# ML estimates

Q: What does ML-HSE06 + SOC give for In0.5625Al0.375Ga0.0625As/In0.25Al0.75As on InAs(001) (remark: this method failed a lab check)?
A: The conduction band step from In0.5625Al0.375Ga0.0625As to In0.25Al0.75As is 0.5 eV.

Q: What does ML-HSE06 + SOC give for the Al0.25Ga0.75As0.5625Sb0.4375/In0.8125Al0.1875As heterojunction grown on InP(001) (remark: this method failed a lab check)?
A: The conduction band step from Al0.25Ga0.75As0.5625Sb0.4375 to In0.8125Al0.1875As is -0.6 eV.

Task: estimate the ML-HSE06 + SOC result for the Si0.09375Ge0.90625/Si0.6875Ge0.3125 heterojunction grown on Si0.21875Ge0.78125(110) (remark: this method failed a lab check).
Answer: conduction band step from Si0.09375Ge0.90625 to Si0.6875Ge0.3125 -0.3 eV

Q: What does ML-HSE06 + SOC give for the In0.625Ga0.375As/In0.25Al0.75P heterojunction grown on GaAs(001) (remark: this method failed a lab check)?
A: The conduction band step from In0.625Ga0.375As to In0.25Al0.75P is 0.4 eV.

Q: What does ML-HSE06 + SOC give for ZnO/In0.0625Al0.9375N on ZnO(10−10) (remark: this method failed a lab check)?
A: The conduction band step from ZnO to In0.0625Al0.9375N is 1.2 eV.

Task: estimate the ML-HSE06 + SOC result for the GaN/In0.25Al0.625Ga0.125N heterojunction grown on GaN(10−10) (remark: this method failed a lab check).
Answer: conduction band step from GaN to In0.25Al0.625Ga0.125N 0.0 eV

Q: What does ML-HSE06 + SOC give for the In0.6875Ga0.3125As/Al0.125Ga0.875As0.0625Sb0.9375 heterojunction grown on InP(001) (remark: this method failed a lab check)?
A: The conduction band step from In0.6875Ga0.3125As to Al0.125Ga0.875As0.0625Sb0.9375 is 1.0 eV.

Task: estimate the ML-HSE06 + SOC result for the In0.4375Al0.5625As0.25P0.75/AlAs0.4375P0.5625 heterojunction grown on GaAs(001) (remark: this method failed a lab check).
Answer: conduction band step from In0.4375Al0.5625As0.25P0.75 to AlAs0.4375P0.5625 -0.3 eV

Q: What does ML-HSE06 + SOC give for the In0.875Ga0.125As/In0.5Ga0.5As heterojunction grown on AlAs0.1875P0.8125(001) (remark: this method failed a lab check)?
A: The conduction band step from In0.875Ga0.125As to In0.5Ga0.5As is 0.3 eV.

Task: estimate the ML-HSE06 + SOC result for the AlAs0.125Sb0.875/AlP0.3125Sb0.6875 heterojunction grown on AlSb(001) (remark: this method failed a lab check).
Answer: conduction band step from AlAs0.125Sb0.875 to AlP0.3125Sb0.6875 -0.4 eV

Task: estimate the ML-HSE06 + SOC result for the Al0.125Ga0.875P/Al0.5Ga0.5P heterojunction grown on GaAs0.5Sb0.5(001) (remark: this method failed a lab check).
Answer: conduction band step from Al0.125Ga0.875P to Al0.5Ga0.5P 0.0 eV

Task: estimate the ML-HSE06 + SOC result for the In0.8125Al0.1875P/AlSb heterojunction grown on InP(001) (remark: this method failed a lab check).
Answer: conduction band step from In0.8125Al0.1875P to AlSb 0.3 eV

Q: What does ML-HSE06 + SOC give for the GaAs0.125Sb0.875/In0.9375Ga0.0625As heterojunction grown on GaSb(001) (remark: this method failed a lab check)?
A: The conduction band step from GaAs0.125Sb0.875 to In0.9375Ga0.0625As is -0.7 eV.

Q: What does ML-HSE06 + SOC give for the InAs/Al0.625Ga0.375As0.4375Sb0.5625 heterojunction grown on InAs(001) (remark: this method failed a lab check)?
A: The conduction band step from InAs to Al0.625Ga0.375As0.4375Sb0.5625 is 1.1 eV.

Q: What does ML-HSE06 + SOC give for In0.5Al0.5As/Al0.125Ga0.875As0.0625Sb0.9375 on InP(001) (remark: this method failed a lab check)?
A: The conduction band step from In0.5Al0.5As to Al0.125Ga0.875As0.0625Sb0.9375 is 0.4 eV.

Q: What does ML-HSE06 + SOC give for the CdSe0.1875Te0.8125/InSb heterojunction grown on Zn0.125Cd0.875Te(001) (remark: this method failed a lab check)?
A: The conduction band step from CdSe0.1875Te0.8125 to InSb is -0.2 eV.

Task: estimate the ML-HSE06 + SOC result for AlAs0.5625P0.4375/InAs on GaAs(001) (remark: this method failed a lab check).
Answer: conduction band step from AlAs0.5625P0.4375 to InAs -0.5 eV

Task: estimate the ML-HSE06 + SOC result for the Si0.90625Ge0.09375/Si0.6875Ge0.3125 heterojunction grown on In0.375Ga0.625As(001) (remark: this method failed a lab check).
Answer: conduction band step from Si0.90625Ge0.09375 to Si0.6875Ge0.3125 0.2 eV

Task: estimate the ML-HSE06 + SOC result for the In0.125Ga0.875As0.4375Sb0.5625/In0.6875Ga0.3125As0.25P0.75 heterojunction grown on In0.25Ga0.75As(001) (remark: this method failed a lab check).
Answer: conduction band step from In0.125Ga0.875As0.4375Sb0.5625 to In0.6875Ga0.3125As0.25P0.75 -0.2 eV

Task: estimate the ML-HSE06 + SOC result for the Hg0.25Cd0.75Se0.0625Te0.9375/CdTe heterojunction grown on CdTe(001) (remark: this method failed a lab check).
Answer: conduction band step from Hg0.25Cd0.75Se0.0625Te0.9375 to CdTe 0.4 eV

Task: estimate the ML-HSE06 + SOC result for the In0.125Al0.25Ga0.625Sb/InAs heterojunction grown on GaSb(001) (remark: this method failed a lab check).
Answer: conduction band step from In0.125Al0.25Ga0.625Sb to InAs -1.1 eV

Q: What does ML-HSE06 + SOC give for the CdS0.875Se0.125/GaP heterojunction grown on ZnSe0.5Te0.5(001) (remark: this method failed a lab check)?
A: The conduction band step from CdS0.875Se0.125 to GaP is 0.4 eV.

Task: estimate the ML-HSE06 + SOC result for the In0.5Ga0.5As0.9375Sb0.0625/In0.5Ga0.5P heterojunction grown on GaAs0.9375Sb0.0625(001) (remark: this method failed a lab check).
Answer: conduction band step from In0.5Ga0.5As0.9375Sb0.0625 to In0.5Ga0.5P 0.5 eV

Q: What does ML-HSE06 + SOC give for In0.625Al0.1875Ga0.1875As/Cd0.6875Mg0.3125S0.875Se0.125 on Zn0.5Cd0.5Se(001) (remark: this method failed a lab check)?
A: The conduction band step from In0.625Al0.1875Ga0.1875As to Cd0.6875Mg0.3125S0.875Se0.125 is 0.2 eV.

Task: estimate the ML-HSE06 + SOC result for the ZnSe/MgS0.875Te0.125 heterojunction grown on ZnSe(001) (remark: this method failed a lab check).
Answer: conduction band step from ZnSe to MgS0.875Te0.125 0.5 eV

Q: What does ML-HSE06 + SOC give for the Hg0.6875Mg0.3125Te/MgS0.3125Te0.6875 heterojunction grown on CdTe(001) (remark: this method failed a lab check)?
A: The conduction band step from Hg0.6875Mg0.3125Te to MgS0.3125Te0.6875 is 1.3 eV.

Task: estimate the ML-HSE06 + SOC result for the Zn0.375Cd0.625Se/InAs0.6875P0.3125 heterojunction grown on InP(001) (remark: this method failed a lab check).
Answer: conduction band step from Zn0.375Cd0.625Se to InAs0.6875P0.3125 -0.2 eV

Task: estimate the ML-HSE06 + SOC result for the Cd0.125Mg0.875Se/GaP0.6875Sb0.3125 heterojunction grown on InAs(110) (remark: this method failed a lab check).
Answer: conduction band step from Cd0.125Mg0.875Se to GaP0.6875Sb0.3125 -0.7 eV

Task: estimate the ML-HSE06 + SOC result for In0.8125Ga0.1875As0.6875P0.3125/AlSb on InP(001) (remark: this method failed a lab check).
Answer: conduction band step from In0.8125Ga0.1875As0.6875P0.3125 to AlSb 0.9 eV

Q: What does ML-HSE06 + SOC give for the Si0.84375Ge0.15625/Si0.9375Ge0.0625 heterojunction grown on Ge(001) (remark: this method failed a lab check)?
A: The conduction band step from Si0.84375Ge0.15625 to Si0.9375Ge0.0625 is -0.1 eV.

Q: What does ML-HSE06 + SOC give for the Si0.1875Ge0.8125/Si0.78125Ge0.15625Sn0.0625 heterojunction grown on Si(001) (remark: this method failed a lab check)?
A: The conduction band step from Si0.1875Ge0.8125 to Si0.78125Ge0.15625Sn0.0625 is -0.3 eV.

Q: What does ML-HSE06 + SOC give for the In0.125Ga0.875As0.8125P0.1875/In0.0625Al0.9375As0.9375Sb0.0625 heterojunction grown on InP(001) (remark: this method failed a lab check)?
A: The conduction band step from In0.125Ga0.875As0.8125P0.1875 to In0.0625Al0.9375As0.9375Sb0.0625 is 0.5 eV.